Machine-learning estimates, not calculations

formula; method; work of separation W_sep [J m-2]
cubic InSb(110) grown on tetragonal AlInP2(100) [zincblende (110)]; surrogate r²SCAN+rVV10; 0.71